Rough figures, taken from calculations and perturbed at random

Formula  Space group  Case  Method  Remark  Result
monoclinic hafnium(IV) oxide  -  Lu_Hf–Sn_Hf complex  approximate HSE  -  binding energy (energy cost of separating the pair) for (Lu_Hf–Sn_Hf)[-] formed from Lu_Hf[-] + Sn_Hf[0] 0.01 eV
aluminium nitride  P6_3mc  Sn_i migration, wurtzite, charge state 0  approximate r²SCAN  r2SCAN's barrier changed by +0.33 eV from the smaller supercell to the larger, so it may not be converged in the cell's size  migration energy in the (0 0 1) plane 1.59 eV
zinc-blende InP  F-43m  Si on In's site next to a vacancy of In  approximate HSE  Si_In–v_In(+1) can rearrange into a lower defect; the host may rearrange around Si_In–v_In(+1); Si_In–v_In can rearrange into a lower defect  (+/0) thermodynamic transition level above the valence band edge -0.12 eV
HfSiO4  I41/amd  P on Si's site next to Ti on Hf's site  approximate HSE  -  binding energy (energy cost of separating the pair) for E_F at the VBM -0.23 eV
moly disulfide  P6_3/mmc  As_i migration, bulk 2H, charge state +1, unpaired electrons: 2  approximate r²SCAN  r2SCAN's barrier changed by -0.21 eV from the smaller supercell to the larger, so it may not be converged in the cell's size; If the spin changes on the way, to 0 unpaired electrons, the barrier in r2SCAN could be as low as 0.26 eV; If the spin changes on the way, to 0 unpaired electrons, the barrier in HSE06 could be as low as 0.18 eV  migration energy in the (0 0 1) plane 0.6 eV
hexagonal lanthanum sesquioxide  -  Ge_La–Y_La complex  approximate HSE  Ge_La–Y_La(-1) has rearranged away from the named sites; the host may rearrange around Ge_La–Y_La(-1)  (+/-) thermodynamic transition level above the valence band edge 2.52 eV
3C-SiC  F-43m  B on Si's site next to O on C's site  approximate HSE  -  binding energy (energy cost of separating the pair) for (B_Si–O_C)[+] formed from B_Si[-] + O_C[2+] 2.16 eV
zinc-blende gallium monoarsenide  -  Cu_Ga–O_As complex  approximate HSE  -  binding energy (energy cost of separating the pair) for (Cu_Ga–O_As)[0] formed from Cu_Ga[-] + O_As[+] 0.88 eV
GaN  P63mc  F migration by the interstitial mechanism, wurtzite, charge -1  approximate r²SCAN  -  barrier to migration in the [0 0 1] direction 1.79 eV
HfZrO4  Pc  La on Hf's site next to W on Hf's site, an ordered alloy  approximate HSE  -  (0/-) thermodynamic transition level above the valence band edge 3.32 eV
theta-aluminum(III) oxide  -  F_O–Vac_O complex  approximate HSE  -  binding energy (energy cost of separating the pair) for (F_O–Vac_O)[3+] formed from F_O[+] + Vac_O[2+] -0.97 eV
alpha-quartz SiO2  P3221  C on Si's site next to interstitial F  approximate HSE  C_Si–F_i(+1) can rearrange into a lower defect; C_Si–F_i(0) can rearrange into a lower defect; C_Si–F_i can rearrange into a lower defect  (+/0) thermodynamic transition level above the valence band edge 1.95 eV
c-elemental silicon  -  C_Si–N_i complex  approximate HSE  -  binding energy (energy cost of separating the pair) for neutral pair from neutral constituents 0.43 eV
beta-gallium sesquioxide  C2/m  Be_Ga–Cl_O complex  approximate HSE  -  (2+/+) thermodynamic transition level above the valence band edge -0.09 eV
monoclinic zirconium(IV) oxide  -  F_O–Ga_Zr complex  approximate HSE  the host may rearrange around F_O–Ga_Zr(+2); the host may rearrange around Ga_Zr(+1)  binding energy (energy cost of separating the pair) for (F_O–Ga_Zr)[2+] formed from F_O[+] + Ga_Zr[+] 0.22 eV
cassiterite (tin(IV) oxide)  -  Ga_Sn–Vac_O complex  approximate HSE  -  binding energy (energy cost of separating the pair) for (Ga_Sn–Vac_O)[2+] formed from Ga_Sn[0] + Vac_O[2+] 1.17 eV